Rough figures, taken from calculations and perturbed at random.

Approximate HSE06 with spin–orbit coupling | ZnSe/Zn0.0625Mg0.9375S on Cd0.375Mg0.625S(001) | valence band offset of ZnSe with respect to Zn0.0625Mg0.9375S | 1.67 eV
We report the approximate dielectric-dependent hybrid with spin–orbit coupling valence band offset of β-Al0.5In0.25Ga1.25O3 with respect to β-Al0.75In0.5Ga0.75O3 for β-Al0.5In0.25Ga1.25O3/β-Al0.75In0.5Ga0.75O3 on β-Al0.75In0.5Ga0.75O3(−201) (remark: this method failed a lab check: barrier for holes) as about -0.03 eV.
Approximate HSE06 with spin–orbit coupling | the In0.6875Al0.3125As/ZnTe interface on InAs(110) | valence band offset of In0.6875Al0.3125As with respect to ZnTe | 0.16 eV
Evaluating the valence band offset of AlAs0.0625P0.75Sb0.1875 with respect to In0.125Al0.875As0.25P0.75 for the AlAs0.0625P0.75Sb0.1875/In0.125Al0.875As0.25P0.75 interface on GaAs(110) with approximate HSE06 with spin–orbit coupling gives 0.08 eV.
Estimated valence band offset of β-Ga2O3 with respect to β-Al0.5In0.25Ga1.25O3 for the β-Ga2O3/β-Al0.5In0.25Ga1.25O3 interface on β-Ga2O3(010) (remark: this method failed a lab check: barrier for holes) (approximate dielectric-dependent hybrid with spin–orbit coupling): 0.08 eV.
Modelling the In0.75Ga0.25As0.1875P0.8125/Zn0.6875Cd0.3125Se0.75Te0.25 interface on InP(110) with approximate HSE06 with spin–orbit coupling, one finds that the valence band offset of In0.75Ga0.25As0.1875P0.8125 with respect to Zn0.6875Cd0.3125Se0.75Te0.25 is 0.26 eV.
In the case of AlAs0.9375P0.0625/GaAs on GaAs(110), the valence band offset of AlAs0.9375P0.0625 with respect to GaAs from approximate HSE06 with spin–orbit coupling is -0.52 eV.
Applied to the Si0.03125Ge0.96875/Al0.625Ga0.375P0.75Sb0.25 interface on ZnS0.625Te0.375(110), approximate HSE06 with spin–orbit coupling gives the valence band offset of Si0.03125Ge0.96875 with respect to Al0.625Ga0.375P0.75Sb0.25 as about 0.8 eV.
We consider the Zn0.5625Mg0.4375Te/Hg0.4375Zn0.5625S0.125Te0.875 interface on GaSb(001), for which the approximate HSE06 with spin–orbit coupling valence band offset of Zn0.5625Mg0.4375Te with respect to Hg0.4375Zn0.5625S0.125Te0.875 is -0.64 eV.
If approximate HSE06 with spin–orbit coupling is used for the Hg0.1875Mg0.8125S/Hg0.0625Zn0.9375Se interface on GaAs(001), the resulting valence band offset of Hg0.1875Mg0.8125S with respect to Hg0.0625Zn0.9375Se is -1.30 eV.
The table lists the approximate HSE06 with spin–orbit coupling valence band offset of In0.3125Al0.6875P with respect to Si0.125Ge0.875 for the In0.3125Al0.6875P/Si0.125Ge0.875 interface on Ge(110) as about -1.4 eV.
The approximate HSE06 with spin–orbit coupling number for the valence band offset of CdS0.4375Se0.5625 with respect to Hg0.5625Cd0.4375Se0.9375Te0.0625 of the CdS0.4375Se0.5625/Hg0.5625Cd0.4375Se0.9375Te0.0625 interface on GaSb(001) is about -0.5 eV.
For the GaP/Al0.4375Ga0.5625P interface on GaP(110), the approximate HSE06 with spin–orbit coupling valence band offset of GaP with respect to Al0.4375Ga0.5625P is -0.03 eV.
If approximate HSE06 with spin–orbit coupling is used for the In0.1875Al0.8125N/In0.0625Al0.5Ga0.4375N interface on GaN(0001) (remark: this method failed a lab check: barrier for holes), the resulting valence band offset of In0.1875Al0.8125N with respect to In0.0625Al0.5Ga0.4375N is about 0.04 eV.
Our approximate HSE06 with spin–orbit coupling estimate of the valence band offset of GaAs with respect to GaAs0.3125P0.6875 for the GaAs/GaAs0.3125P0.6875 interface on AlAs0.1875P0.8125(110) is 0.4 eV.
If approximate HSE06 with spin–orbit coupling is used for the InP/In0.8125Ga0.1875As0.375P0.625 interface on InP(110), the resulting valence band offset of InP with respect to In0.8125Ga0.1875As0.375P0.625 is 0.0 eV.
In the approximate HSE06 with spin–orbit coupling description of the InAs/In0.0625Ga0.9375Sb interface on InAs(001), the valence band offset of InAs with respect to In0.0625Ga0.9375Sb is about -0.48 eV.
Question: For the GaAs/Hg0.125Zn0.875S0.6875Se0.3125 interface on GaAs(110), what is the valence band offset of GaAs with respect to Hg0.125Zn0.875S0.6875Se0.3125 in approximate HSE06 with spin–orbit coupling? Answer: 0.92 eV.
